Machine-learning estimates, not calculations

Calculations on the interface between gold(001) and ruthenium diboride (210) with ML-r2SCAN+rVV10 (remark: this method has passed no lab check, and failed one on pairs that react) yield a work of separation of 2.7 J/m². With ML-r2SCAN+rVV10, we obtain for scandium monosilicide (111)/hafnium carbide (100) a work of separation of 2.2 J/m². With ML-r2SCAN+rVV10, we obtain for scandium diboride (10-11)/FeNi3(110) a work of separation of 3.5 J/m². With ML-r2SCAN+rVV10, we obtain for V3B2(100)/SnF3(110) (remark: this method failed a lab check: work of separation) a work of separation of 2.7 J/m². Calculations on niobium(111)/YPd3(110) with ML-r2SCAN+rVV10 yield a work of separation of 4.2 J/m². With ML-r2SCAN+rVV10, we obtain for niobium carbide (100)/tetragonal hafnium oxide (101) (remark: this method failed a lab check: work of separation) a work of separation of 1.5 J/m². With ML-r2SCAN+rVV10, we obtain for P63/mmc La(0001) on Pm-3m VIr3(100) a work of separation of 4.1 J/m². Calculations on lanthanum monotelluride (100)/Ba3P14(010) with ML-r2SCAN+rVV10 (remark: this method failed a lab check: work of separation) yield a work of separation of 0.9 J/m².